# Properties predicted by machine learning for materials that may not exist (not simulated directly)

We ran ML-r2SCAN on the Zn15In2Ni20Au3 (201) surface (P4/m) and found that its work function Φ is 4.71 eV. When the Sm2Co5B2 (001) surface (Cmcm) is calculated with ML-r2SCAN, the work function Φ is 3.07 eV. We ran ML-PBEsol on the PdPt3As (010) surface (Cmcm) and found that its work function Φ is 5.20 eV. When the (031) surface of Li3La3FeCoBi7 (Imm2) is calculated with ML-r2SCAN, the work function Φ is 3.77 eV. When the CaCuAuSi2 (100) surface (I-4m2) is calculated with ML-r2SCAN, the work function Φ is 4.16 eV. We ran ML-r2SCAN on the (101) surface of Sc3Os (Pnma) and found that its work function Φ is 3.17 eV. When the NaBi2Te4 (0001) surface (R-3m) is calculated with ML-r²SCAN+rVV10, the work function Φ is 5.68 eV. When the (-112) surface of Mg4OsN4 (P-1) is calculated with ML-r2SCAN, the work function Φ is 3.67 eV. When the Na12LiTl6 (21-34) surface (R-3) is calculated with ML-r²SCAN+rVV10, the work function Φ is 2.74 eV. We ran ML-r²SCAN+rVV10 on the ZrIr4 (121) surface (I4/m) and found that its work function Φ is 4.94 eV. We ran ML-r2SCAN on the Ca2LaCu4 (01-12) surface (R-3m) and found that its work function Φ is 2.80 eV. When the Mg5Zr4 (104) surface (I4/mmm) is calculated with ML-r2SCAN, the work function Φ is 3.72 eV.